Crystal & Space group & Method & max. longitudinal piezo coefficient e [C/m²] \\
\hline
Fe$_{4}$CaSe$_{7}$ & Pmn2$_{1}$ & ML-r2SCAN & 0.2 \\
MgV4Cr3O11 & Pm & ML-r²SCAN+U and HSE06 & 0.5 \\
Na3Ba3GaP4 & P63mc & ML-r²SCAN+rVV10 and r²SCAN & 0.3 \\
Mn$_{3}$P$_{11}$ & Cm & ML-r2SCAN & 0.2 \\
Hg$_{2}$MgS$_{3}$ & Imm2 & ML-r²SCAN+rVV10 and r²SCAN & 0.6 \\
In$_{2}$Zn$_{3}$Se$_{6}$ & R3 & ML-r2SCAN & 0.2 \\
Tl$_{3}$Sr$_{5}$Ge$_{2}$N$_{7}$ & F$\bar{4}$3m & ML-r2SCAN & 0.4 \\
Hf$_{2}$BiLaO$_{7}$ & P3$_{1}$21 & ML-r2SCAN & 1.3 \\
Ga$_{4}$Ba$_{5}$O$_{10}$ & Fmm2 & ML-r²SCAN+rVV10 and r²SCAN & 0.8 \\
HgLi$_{2}$GeSe$_{4}$ & P$\bar{4}$2m & ML-r²SCAN+rVV10 and r²SCAN & 0.2 \\
Zr$_{10}$CN$_{4}$O$_{16}$ & I$\bar{4}$2m & ML-r2SCAN & 0.6 \\
InCoSe$_{2}$ & I$\bar{4}$2m & ML-r²SCAN+rVV10 and r²SCAN & 0.1 \\
Li$_{2}$ZrTeO$_{6}$ & P1 & ML-r²SCAN+U and HSE06 & 0.9 \\
Zn$_{3}$MnK$_{6}$Te$_{6}$S & Pm & ML-r²SCAN and HSE06 & 0.1 \\
ordered Mg$_{0.75}$Hg$_{0.25}$Se & Pmn2$_{1}$ & ML-r2SCAN & 0.4 \\
MgLiN & F$\bar{4}$3m & ML-r2SCAN & 0.3 \\
La3MnAlSe7 & P63 & ML-r²SCAN and HSE06 & 1.6 \\
Ba2CaP2 & Cm & ML-r²SCAN+rVV10 and r²SCAN & 0.3 \\
BiCa$_{2}$Ba$_{2}$AsO & I4mm & ML-r²SCAN+rVV10 and r²SCAN & 0.4 \\
ordered Mg$_{0.5}$Zn$_{0.5}$Se$_{2}$ & P2$_{1}$ & ML-r²SCAN+rVV10 and r²SCAN & 0.2 \\
CoGeOSe & P3 & ML-r2SCAN & 0.7 \\
SrGa2Sb2O7 & R32 & ML-r2SCAN & 0.1 \\
GaInMnTe$_{4}$ & I$\bar{4}$ & ML-r²SCAN+rVV10 and PBEsol+U & 0.1 \\